crystal  symmetry  method  result
In2TaVAs2  P4mm, No. 99  ML-r2SCAN  plasma frequency ωp 3.20 eV
Ti2Th  I4_1/amd, No. 141  ML-r2SCAN  plasma frequency ωp 3.01 eV
HgTa3Ti  P4/nmm, No. 129  ML-r2SCAN, from the Fermi surface  average plasma frequency 4.27 eV
SnRuNiMn  F-43m, No. 216  ML-r2SCAN, from the Fermi surface  average plasma frequency 4.88 eV
PtMg4La5  P4/mmm, No. 123  ML-r2SCAN  plasma frequency ωp 3.05 eV
rock-salt NdSb  -  ML-r2SCAN+rVV10  plasma frequency ωp 2.11 eV
GaZn2Pt2Ti  Pmc2_1, No. 26  ML-r2SCAN  plasma frequency ωp 3.12 eV
RhNi3Si4  Pmn2_1, No. 31  ML-r2SCAN  plasma frequency ωp 3.73 eV